Approximate values: calculated results with some random noise added.

We consider Al<sub>0.5</sub>Ga<sub>0.5</sub>As on (001) GaAs with Bi substitution for As at the interface (sheet concentration of 1.56×10¹⁴ atoms/cm²), for which the approximate DFT-HSE06 E(solute at interface) − E(solute in bulk Al<sub>0.5</sub>Ga<sub>0.5</sub>As) is -0.14 eV.
For Si0.375Ge0.625/Si0.875Sn0.125 on Si0.875Sn0.125(001), approximate HSE06 + SOC gives the CBM of the second layer relative to the first layer as -0.2 eV.
Going by approximate DFT-r2SCAN, the interfacial segregation energy (Ge bulk reference) for Mg substituting for Ge or Si at the interface of Ge grown on Si<sub>0.25</sub>Ge<sub>0.75</sub>(001) (sheet concentration of 1.59×10¹⁴ atoms/cm²) (remark: the alloy is an ordered stand-in) should be 0.01 eV.
Based on approximate dielectric-dependent hybrid + SOC, the CBM of the second layer relative to the first layer for β-Al0.75In0.25GaO3/β-AlGaO3 on β-Ga2O3(001) is estimated at 0.49 eV.
According to approximate DFT-r2SCAN, the unrelaxed interfacial separation energy per unit area for zirconia with a crystalline NiPt metal gate (remark: a learned potential made the glass) equals 1.26 J/m2.
Approximate DFT-r2SCAN predicts the partitioning energy (bulk GaP minus bulk Si) for H_i at the GaP/Si(001) heterointerface (sheet concentration of 1.69×10¹⁴ atoms/cm²) to be 0.4 eV.
In the approximate r2SCAN+rVV10 description of the zirconium carbide (100)/1L-HfS<sub>2</sub> junction, the unrelaxed separation energy per unit area is 1.28 J/m2.
With the approximate PBE0 functional, the (+6/+4) charge transition level above the VBM for the C<sub>O</sub>–Zr<sub>Hf</sub> complex in monoclinic hafnia (P2<sub>1</sub>/c) (remark: C_O–Zr_Hf(+6) has rearranged away from the named sites; C_O–Zr_Hf(+6) may not be converged) works out to 2.09 eV.
The table lists the approximate r2SCAN (Ansatz, unrelaxed) E<sub>seg</sub> relative to the bulk for substitutional Al on Si site 7 (6 Ti and 2 Si neighbors) in the film of the amorphous Ti<sub>0.50</sub>Si<sub>0.50</sub>/Si contact (sample 1) as about -0.70 eV.
For the GaAs/Ge(001) heterojunction with S replacing an interfacial Ge atom (sheet concentration of 0.78×10¹⁴ atoms/cm²), the approximate DFT-r2SCAN interfacial segregation energy (Ge bulk reference) is -0.7 eV.
Question: For C-vacancy-assisted migration of C-site B in 4H-silicon carbide (P6<sub>3</sub>mc, 1+ charge state), what is the E<sub>mig</sub> within the (0 0 1) plane in approximate DFT-HSE06? Answer: about 5.41 eV.
We report the approximate r2SCAN with HSE06 band edges barrier height Φ<sub>Bn</sub> for YH2 on GaAs(001) (remark: this method failed its lab check) as 0.5 eV.
For molybdenum containing dissolved chromium at 550 kelvin, approximate DFT-r2SCAN gives the free energy of grain boundary segregation as about -0.77 eV.
[approximate DFT-r2SCAN] The formation energy ΔE<sub>f</sub> per vacancy for Mo-vacancy-assisted migration of Mo-site Al in molybdenum (Mo) is about 3.15 eV.
Our approximate r2SCAN+rVV10 with HSE06 band edges estimate of the VBM of the film relative to the substrate for CsCl-type thallium chloride (110) with a hafnium oxide (010) [Pbca] overlayer is -1.57 eV.
Turning to the F<sub>O</sub>–N<sub>O</sub> complex in monoclinic hafnia (P2<sub>1</sub>/c), the approximate DFT-HSE06 pairing energy (positive if bound) for neutral pair from neutral constituents amounts to 4.20 eV.
The predicted interfacial segregation energy (Si bulk reference) for Li_i at the Si<sub>0.75</sub>Ge<sub>0.25</sub>/Si(110) heterointerface (sheet concentration of 1.19×10¹⁴ atoms/cm²) (remark: the alloy is an ordered stand-in), using approximate DFT-HSE06, is about -0.05 eV.
The value we adopt for the approximate DFT-r2SCAN E(solute at interface) − E(solute in bulk GaAs) of Ga- or In-site Si at the In<sub>0.5</sub>Ga<sub>0.5</sub>P-on-GaAs(001) interface (sheet concentration of 0.78×10¹⁴ atoms/cm²) is about -0.1 eV.
